hexagonal Al₄CoPr [#186] was studied in ML-r2SCAN meta-GGA, where its compression modulus equals 97 GPa.
Within ML-r2SCAN meta-GGA, hexagonal GaTi₅Ge₃ [#193] is found to have a compression modulus of 139 GPa.
Within ML-r2SCAN meta-GGA, K2Ag2GeS4 [Fddd] is found to have a compression modulus of 25.4 GPa.
Within ML-r2SCAN+rVV10, La2Cu3Se2S2 [I4/mmm] is found to have a compression modulus of 79 GPa.
Within ML-r2SCAN+U, triclinic Ti₂MnPr₂NaO₉ [#1] is found to have a compression modulus of 161 GPa.
orthorhombic AgZrY [#63] was studied in ML-GGA-PBEsol, where its compression modulus equals 80 GPa.
Within ML-r2SCAN+rVV10, monoclinic In₂Ca₃As₄ [#15] is found to have a compression modulus of 48.4 GPa.
Within ML-r2SCAN meta-GGA, Ir3Cu21Ag2Ni10 [P4/mmm] is found to have a compression modulus of 187 GPa.
Within ML-r2SCAN meta-GGA, orthorhombic Ga₇Ge₂ [#51] is found to have a compression modulus of 58 GPa.
Within ML-r2SCAN meta-GGA, tetragonal VTiGe₂As₂ [#99] is found to have a compression modulus of 129 GPa.
monoclinic CeHfBr₈ [#3] was studied in ML-r2SCAN+rVV10, where its compression modulus equals 13.6 GPa.
Within ML-r2SCAN meta-GGA, tetragonal Zr₂BO₈As [#82] is found to have a compression modulus of 232 GPa.
Within ML-r2SCAN+rVV10, monoclinic BiInCa₂N [#11] is found to have a compression modulus of 49.0 GPa.
tetragonal Pt₅MnSi [#123] was studied in ML-r2SCAN meta-GGA, where its compression modulus equals 223 GPa.
Within ML-GGA-PBEsol, hexagonal Mo₂NiSc₆ [#189] is found to have a compression modulus of 87 GPa.
Within ML-r2SCAN meta-GGA, Er2UO6 [P-1] is found to have a compression modulus of 179 GPa.